Surrogate-model predictions

Formula & Theory & Ideal work of separation (W_sep) [J/m²] \\
\hline
P-62m Pd2Si(0001) on Fddd TiSi2(001) & ML-predicted r2SCAN+rVV10 & 3.2 \\
cubic CoAl (110) covered by MAX-phase Zr2InN (0001) & ML-predicted r2SCAN+rVV10 & 4.33 \\